Task: estimate the ML-r²SCAN, quasi-harmonic to first order result for hexagonal LiRh$_6$Ga$_4$ [P6/mmm, #191].
Answer: mean linear thermal expansion at 300 K by r2SCAN 10.3 10⁻⁶/K

Q: What does ML-r²SCAN+rVV10, quasi-harmonic to first order give for Hf3Sc2Sn9Bi13 [P4/nmm]?
A: The mean linear thermal expansion at 300 K by r2SCAN is 14.2 10⁻⁶/K.